Estimated by a model fitted to DFT

Q: What does estimated r2SCAN give for vacancy-mediated oxygen diffusion on the fluorine sublattice in orthorhombic yttrium trifluoride in Pnma (q = -2)?
A: The migration barrier is 1.5 eV.

Task: estimate the surrogate r2SCAN result for interstitial aluminum (Alᵢ) diffusion in monoclinic hafnia in P2₁/c (q = +1).
Answer: migration barrier 2.5 eV

Task: estimate the ML-estimated r2SCAN result for interstitial carbon (Cᵢ) diffusion in β-silicon nitride in P6₃/m (q = -2).
Answer: migration barrier 0.97 eV

Task: estimate the ML-estimated r2SCAN result for vacancy-mediated calcium diffusion on the boron sublattice in zincblende boron arsenide in F4̄3m (q = +2).
Answer: migration barrier 3.6 eV